Predictions of a model fitted to DFT for possibly hypothetical materials (not first-principles results).

crystal & symmetry & functional & interband ε2 (0.75 eV) \\
\hline
orthorhombic Cu$_3$Ti$_3$ScMgF$_8$ & Cmmm, orthorhombic & ML-r2SCAN & 3.78 \\
Mg10Sn2PdPt & P-6 & ML-r2SCAN & 41.8 \\
orthorhombic AuNi$_2$Mo & Pbam, orthorhombic & ML-r2SCAN & 60 \\
cubic Al$_2$Pt$_6$B & Fm$\bar{3}$m, cubic & ML-r2SCAN & 10.0 \\
tetragonal Al$_4$Pd$_5$Ta & P4/mmm, tetragonal & ML-r2SCAN & 29.4 \\
tetragonal AgCaSrBa$_2$ & P4/mmm, tetragonal & ML-r2SCAN & 37.9 \\
Pt5Zn4Si & P4/mmm & ML-r2SCAN & 32.3 \\
trigonal BePt$_2$CaGe & P$\bar{3}$1m, trigonal & ML-r2SCAN & 31.2 \\
tetragonal PdTeI & P4$_2$/mmc, tetragonal & ML-r²SCAN+rVV10 & 5.3 \\
hexagonal Ga$_3$Pd$_2$NiMg$_3$ & P$\bar{6}$2m, hexagonal & ML-r2SCAN & 68 \\
cubic PtIr$_7$ & Fm$\bar{3}$m, cubic & ML-r2SCAN & 61 \\
trigonal Sr$_3$NiY$_2$ & P3m1, trigonal & ML-r2SCAN & 39.9 \\
hexagonal LaGe$_{14}$Zn & P$\bar{6}$m2, hexagonal & ML-r2SCAN & 17.2 \\
tetragonal ZnPd$_5$BaP$_2$ & P4/mmm, tetragonal & ML-r2SCAN & 33.2 \\
Pb2Mo5GeSi2 & P4/mbm & ML-r2SCAN & 42.5 \\
orthorhombic Sc$_5$Ta$_2$Ge & Pbam, orthorhombic & ML-r2SCAN & 49.0 \\
monoclinic Ga$_4$Pt$_2$Y$_3$ & C2/m, monoclinic & ML-r2SCAN & 38.5 \\
PuTa3Ni10Se3 & C2/m & ML-r2SCAN & 34.6 \\
NbMg6Zn & P4/mmm & ML-r2SCAN & 40.2 \\
BaPdAuGe2 & P4/nmm, No. 129 & ML-r2SCAN & 39.0 \\
TiCoNiIn & F-43m & ML-r2SCAN & 11.8 \\
tetragonal Sr$_2$Ag$_4$Ge$_3$Bi & P$\bar{4}$m2, tetragonal & ML-r2SCAN & 46.5 \\
tetragonal Ga$_6$Zn$_2$La & P4/mmm, tetragonal & ML-r2SCAN & 87 \\
tetragonal HgCo$_6$Si & P4/mmm, tetragonal & ML-r2SCAN & 45.4 \\
monoclinic In$_6$ZnSb & C2/m, monoclinic & ML-r2SCAN & 99 \\
orthorhombic RhGaGe$_3$ & Cmmm, orthorhombic & ML-r2SCAN & 35.4 \\
tetragonal Ni$_5$CuTiGe$_2$B$_2$ & P4$_1$, tetragonal & ML-r2SCAN & 44.7 \\
ScZrSiC & P63mc & ML-r2SCAN & 19.6 \\
triclinic Ir$_2$La$_3$ & P$\bar{1}$, triclinic & ML-r2SCAN & 43.8 \\
rhombohedral Ga$_2$IrY$_4$ & R$\bar{3}$m, rhombohedral & ML-r2SCAN & 37.4 \\
monoclinic Ni$_{16}$Fe$_2$In$_3$Y$_3$ & C2/m, monoclinic & ML-r2SCAN & 64 \\
orthorhombic MoNi$_5$ & Cmmm, orthorhombic & ML-r2SCAN & 80 \\